All values below are estimates from a machine-learned model of what the named method would give, not calculations or measurements. Some random noise has been added.

Estimated relaxed separation work for the Au(001)/rock salt-type TaC(001) boundary decorated with an amount of C equivalent to 1.22 ML (remark: not checked against measurements) (ML-estimated r2SCAN): 1.0 J/m2.
Q: What is the ML-estimated HSE06 pair stabilization energy (energy saved by combining two neutral defects into a neutral complex) for the 1NN complex of a single Cr interstitial with F at a site normally held by Si in SiGe, ordered as zinc blende (the real alloy is random)? A: about 1.8 eV.
Using ML-estimated r2SCAN+rVV10, we find that the relaxed work of separation for In(101) on LiF(001) (rock salt structure) with F at 1.00 monolayer coverage between them (remark: this method failed a lab check: a work of adhesion's change between two substrates) is about 0.5 J/m2.
Using ML-estimated r2SCAN, we find that the interfacial work of separation for TiAl(101) on ZrO2-ended cubic perovskite-type BaZrO3(001) with 0.92 ML of S trapped beneath the film (remark: not checked against measurements) is about 0.1 J/m².
The ML-estimated HSE06 result for the interstitial binding energy (relative to the existing neutral cluster and a distant neutral interstitial, positive if bound) of an extra Mn atom between lattice sites trapped by a vacancy whose nearest neighbours include two P in Ge is about 3.7 eV.
For the interstitial trapping energy of a single P2V defect in germanium after capturing an interstitial Nb atom (remark: all defects neutral), ML-estimated HSE06 yields 2.6 eV.
Based on ML-estimated r2SCAN, the interfacial work of separation (both surfaces relaxed, impurity retained by the one that binds it more strongly) for NiAl(110) on fluorite-type CoSi2(111) with O at 0.81 monolayer coverage between them (remark: not checked against measurements) is estimated at 0.6 J/m2.
ML-estimated r2SCAN puts the interfacial dopant segregation energy for interstitial Cu at the junction of Pt2Ga3 and Si(111) (remark: an idealized interface) at about -1.7 eV.
For Sb at a site normally held by Ge placed at the Li (bcc)-on-Ge(111) interface (remark: an idealized interface), we find the ML-estimated r2SCAN dopant segregation energy (best interface site relative to the semiconductor interior, negative if the interface is preferred) to be -1.6 eV.
